{"formula": "Ag₂F₄Mg", "sg": "Cmmm", "xc": "ML-r²SCAN + spin-orbit coupling", "linear-in-k valence-band spin-splitting parameter [eV Å]": 0.0000}
{"formula": "K2PdP2O7", "sg": "C2/c", "xc": "ML-r2SCAN", "wavenumber of the highest-lying longitudinal polar phonon [cm⁻¹]": 1216}